Formula, Symmetry, Theory, Poisson's ratio (μ)
Pd5SnGe, P4/mmm, ML-DFT-r2SCAN, 0.335
Y3SnN2, C2/m, ML-DFT-r2SCAN, 0.238
SrCrTeO6, P-31c, ML-DFT-r2SCAN, 0.307
MgMnCu4Hf2, P4/mmm, ML-DFT-r2SCAN, 0.317
Na7CaBi2Sb, Fm-3m, ML-r2SCAN+rVV10, 0.225
Sc2CuS4, P21/m, ML-DFT-r2SCAN, 0.294
Rh2CrSn, I4/mmm, ML-DFT-r2SCAN, 0.296
Ca2Mg2Cd2TeSe5, P1, ML-r2SCAN+rVV10, 0.347
LiAg5Au4, Cmmm, ML-DFT-r2SCAN, 0.380
TlSc(BO3)2, P-1, ML-DFT-r2SCAN, 0.320
MoVHg2O7, Pbcn, ML-r2SCAN+U, 0.340
NaLiY2S4, Imma, ML-DFT-r2SCAN, 0.234
Y3NAg5, P-62m, ML-DFT-r2SCAN, 0.343
La2Ag3AuFe4, P-4m2, ML-DFT-r2SCAN, 0.380
ScNiRuGa, F-43m, ML-DFT-r2SCAN, 0.298
La2Ru4AsSb3, P-4m2, ML-DFT-r2SCAN, 0.323
Ba14Ag4Sn3, P-1, ML-DFT-r2SCAN, 0.274
Mg2Mn2Ga2Rh3, P4/mmm, ML-DFT-r2SCAN, 0.281
Ag2HgSiTe2S2, C2/c, ML-r2SCAN+rVV10, 0.359
Ba3LaNi4, P4/mmm, ML-DFT-r2SCAN, 0.306
InBi2GaO6, R3, ML-DFT-r2SCAN, 0.342
Ta2O, Pbcn, ML-DFT-r2SCAN, 0.297
Nb3SbC, Cmcm, ML-DFT-r2SCAN, 0.313
MgZn3O4, Cm, ML-DFT-r2SCAN, 0.357